Estimates, from a fitted model

For each compound: ML-estimated fundamental band gap [eV]; ML-estimated bulk modulus [GPa]; ML-estimated Debye temperature θ_D [kelvin]; ML-estimated static dielectric constant ε_s
Y2Te8Hg4Cd 0.88, 34, 144, 19.1
Tl2TaP1.4Cr0.6S6 1.37, 28, 179, 18.7
Cs4GeTe12P4 (Pca2_1) 1.08, 12, 115, 11.1
BaNaInS3 3.16, 35, 233, 11.5
Ba0.97Eu0.03I2 4.77, 21, 138, 9.1
CrOF 3.24, 130, 559, 9.4
Cu3FeO4 1.51, 130, 360, 12.0
CaReH9 3.81, 29, 371, 9.1